Approximate values: calculated results with some random noise added.

Based on approximate r2SCAN, the unrelaxed work of separation for HfO₂ covered by largely disordered IrLu, interfacial oxygen 2 nm⁻² (remark: a learned potential made the glass) is estimated at about 4.62 J/m².
Result for Nb3Pb on AlN(000-1) (remark: this method failed its lab check), approximate r²SCAN with HSE06 band edges level, electron barrier: about 1.18 eV.
For the ZrSiSe/single-layer GaTe junction (remark: this method failed a lab check: a barrier's change between two contacts, against spectra), approximate r²SCAN+rVV10 with HSE06 band edges gives the hole barrier as 0.60 eV.
Within the approximate HSE06 + spin-orbit coupling approximation, the electron barrier from the first layer into the second for the Ga₀.₈₇₅In₀.₁₂₅Sb/Ga₀.₁₂₅Al₀.₈₇₅Sb heterojunction, (001) orientation, at the in-plane lattice constant of InAs takes the value 0.3 eV.
Density functional theory with approximate r2SCAN puts the migration barrier (in all three dimensions) for Liᵢ migration in C (Fd-3m, No. 227, diamond-cubic, +1 charge state) at about 2.15 eV.
Property: electron barrier; system: BeTe(110) covered by HfGa₂ (remark: this method failed its lab check); approximate r²SCAN with HSE06 band edges value: 1.7 eV.
For orthorhombic Cu₂SnTe₃(010) deposited on cubic pyrochlore Ca₂Ta₂O₇(110) (remark: this method failed a lab check: a barrier's change between two metals on one substrate), the approximate r²SCAN+rVV10 with HSE06 band edges electron barrier is about 2.00 eV.
The approximate r2SCAN result for the segregation energy (from the interior of In0.5Ga0.5P) of Bi replacing P at the interface between In₀.₅Al₀.₅P and the In₀.₅Ga₀.₅P(001) substrate (0.78×10¹⁴ cm⁻²) is about 0.02 eV.
Checked the approximate r2SCAN shift of the band offsets (AlAs less GaAs) for Bi in place of As at the interface of AlAs on GaAs(001) (1.56×10¹⁴ per cm²) and got about 0.0 eV.
Estimated segregation energy from the bulk for S for Si in the film (site 1, with 2 Ti and 4 Si as neighbours) at a contact of amorphous Ti0.50Si0.50 on Si, wide sample 2 (approximate HSE06 + spin-orbit coupling): about -2.3 eV.
If you need the migration barrier (in all three dimensions) for Geᵢ migration in ZnS (F-43m, No. 216, zinc-blende, neutral), approximate r2SCAN gives about 0.3 eV.
In the approximate r²SCAN+rVV10 description of the W-terminated WC(0001)–Cd(0001) interface, the work of separation is about 1.9 J/m².
